Estimated by a model fitted to DFT

Task: estimate the surrogate HSE06 result for a Be_Ge substitution paired with bismuth substituting for germanium in germanium.
Answer: binding energy (positive if they attract) (Be_Ge(-2) + Bi_Ge(+1) → Be_Ge–Bi_Ge(-1)) 0.83 eV

Task: estimate the ML-estimated HSE06 result for a Li atom at an interstitial site beside Ag replacing a Si atom in Si-I.
Answer: binding energy (positive if they attract) (Fermi level at mid-gap) 0.63 eV

Q: What does estimated HSE06 give for a nearest-neighbor pair of an extra, interstitial Be atom and W at a Hf site in monoclinic HfO2?
A: The binding energy (positive if they attract) (Fermi level at the conduction band's bottom) is 0.74 eV.

Task: estimate the ML-estimated HSE06 result for B at a site normally held by Si directly beside interstitial N in 4H-SiC.
Answer: binding energy (attraction positive) for B_Si(-1) + N_i(+1) → B_Si–N_i(0) 2.27 eV

Q: What does estimated HSE06 give for a nearest-neighbor pair of a Fe_i interstitial and substitutional Cl on the O sublattice in monoclinic ZrO2?
A: The energy gain upon Cl_O(-1) + Fe_i(-1) → Cl_O–Fe_i(-2) is 0.64 eV.

Q: What does ML-estimated HSE06 give for the nearest-neighbour pair of Mo occupying one Ga site and one B atom in place of a host Ga atom in zinc-blende GaAs?
A: The E_B (neutral) is 0.07 eV.

Q: What does estimated HSE06 give for P occupying one N site and Ti at a site normally held by Ga on neighbouring sites in alpha-GaN?
A: The binding energy (positive if they attract) (between neutral defects) is 0.19 eV.

Task: estimate the ML-estimated HSE06 result for Sn at a site normally held by In next to Ca occupying one Zn site in InGaZnO4 in P2/m (an ordered alloy).
Answer: energy lowering upon pairing, Ca_Zn(0) + Sn_In(+1) → Ca_Zn–Sn_In(+1) 0.03 eV

Q: What does estimated HSE06 give for S at a site normally held by O and Ba substituting for Be on neighbouring sites in wurtzite BeO in P63mc?
A: The binding energy (attraction positive) for Ba_Be(+1) + S_O(+1) → Ba_Be–S_O(+2) is 2.01 eV.

Q: What does ML-estimated HSE06 give for interstitial H directly beside substitutional P on the Al site in theta-Al2O3?
A: The binding energy (positive if they attract) (P_Al(+2) + H_i(+1) → P_Al–H_i(+3)) is -0.92 eV.

Q: What does surrogate HSE06 give for the Ca_Ga substitutional defect in the first coordination shell of Br occupying one O site in monoclinic Ga2O3?
A: The binding energy at E_F = the conduction band's bottom is 0.45 eV.

Task: estimate the ML-HSE06 result for the 1NN complex of a single Mn atom replacing Al with a vacancy on the Al sublattice in wurtzite AlN in P63mc.
Answer: binding energy (Fermi level at mid-gap) 0.23 eV

Q: What does ML-HSE06 give for the S_O-V_O complex in rutile TiO2 in P42/mnm?
A: The pair binding energy (S_O(0) + v_O(0) → S_O–v_O(0)) is 0.07 eV.

Q: What does surrogate HSE06 give for a complex of silicon on the arsenic site and interstitial copper in zinc-blende BAs?
A: The equilibrium binding energy at the conduction band's bottom is 0.62 eV.

Q: What does ML-predicted HSE06 give for gallium in place of one nitrogen atom next to nitrogen substituting for oxygen in orthorhombic Si2N2O?
A: The binding energy (attraction positive) for Ga_N(+2) + N_O(0) → Ga_N–N_O(+2) is 2.06 eV.

Q: What does ML-estimated HSE06 give for a nearest-neighbor pair of yttrium on the hafnium site and substitutional beryllium on the silicon sublattice in hafnon, HfSiO4?
A: The energy released by the reaction Be_Si(+1) + Y_Hf(-1) → Be_Si–Y_Hf(0) is 0.81 eV.

Task: estimate the ML-predicted HSE06 result for a nearest-neighbor pair of interstitial Co and Fe at a B site in c-BN.
Answer: binding energy for E_F pinned at the valence band's top -0.07 eV

Task: estimate the surrogate HSE06 result for substitutional Hf on the Si sublattice paired with Sc substituting for Si in β-Si3N4.
Answer: binding energy (positive if they attract) (Hf_Si(0) + Sc_Si(-1) → Hf_Si–Sc_Si(-1)) -0.02 eV

Q: What does surrogate HSE06 give for an extra, interstitial K atom beside Zn on the Hf site in HfZrO4 in Pc (an ordered alloy)?
A: The binding energy, neutral complex from neutral partners is 5.28 eV.

Q: What does ML-HSE06 give for Ca on W's site next to interstitial Li in bulk 2H-WS2?
A: The binding energy evaluated at the valence band's top is 0.51 eV.

Task: estimate the ML-HSE06 result for B replacing a Ge atom next to S replacing a Si atom in zinc-blende SiGe (an ordered alloy).
Answer: binding energy (positive if they attract) (B_Ge(-1) + S_Si(+2) → B_Ge–S_Si(+1)) 0.62 eV

Task: estimate the ML-predicted HSE06 result for Li at an interstitial site and H at an interstitial site side by side in wurtzite ZnO.
Answer: binding energy (positive if they attract) (H_i(+1) + Li_i(+1) + 2 e⁻ → H_i–Li_i(0)) -0.32 eV

Q: What does ML-predicted HSE06 give for the Ga_P-S_P pair in zinc-blende InP?
A: The energy lowering upon pairing, Ga_P(-2) + S_P(+1) → Ga_P–S_P(-1) is 0.55 eV.

Task: estimate the estimated HSE06 result for a single Al atom replacing In in the first coordination shell of Be occupying one In site in bixbyite In2O3.
Answer: energy released by the reaction Al_In(+1) + Be_In(+1) → Al_In–Be_In(+2) 0.36 eV